Surrogate-model predictions

* HfO2 in Pca21, Lu on Hf's site next to interstitial Hf: ML-predicted HSE06 pairing energy (Lu$_{\mathrm{Hf}}^{-1}$ + Hf$_{\mathrm{i}}^{-3}$ -> (Lu$_{\mathrm{Hf}}$-Hf$_{\mathrm{i}}$)$^{-4}$, positive = bound) -0.09 eV
* sinoite (Si$_{2}$N$_{2}$O), N$_{\mathrm{O}}$-Ti$_{\mathrm{Si}}$ associate: surrogate HSE06 pairing energy (N$_{\mathrm{O}}^{0}$ + Ti$_{\mathrm{Si}}^{0}$ -> (N$_{\mathrm{O}}$-Ti$_{\mathrm{Si}}$)$^{0}$, positive = bound) -0.02 eV
* h-BN in P63/mmc, vacancy of B next to interstitial Cl: ML-predicted HSE06 (remark: shallow levels aren't counted) trap level E$_{t}$ − E$_{v}$ (+1/0) 0.57 eV
* GaAs, F$_{\mathrm{As}}$-Mg$_{\mathrm{Ga}}$ associate: surrogate HSE06 (remark: shallow levels aren't counted) trap level E$_{t}$ − E$_{v}$ (+1/0) 0.95 eV